Estimated by a model fitted to DFT

ZnSiAs2(110) (I-42d)/TlI(001) (Cmcm) by surrogate r2SCAN+rVV10 -> W_sep 0.42 J m-2
Cmcm ZrTe5(010) on I41/amd Sn(110) by surrogate r2SCAN+rVV10 -> W_sep 0.36 J m-2
Pm-3m MgAg(111) on Pm-3m Ba3SnO(100) by surrogate r2SCAN+rVV10 -> W_sep 1.52 J m-2
Ta(110) (Im-3m)/Bi2SiO5(100) (Cmc2_1) by surrogate r2SCAN+rVV10 (remark: this method failed a lab check: work of separation) -> W_sep 4.26 J m-2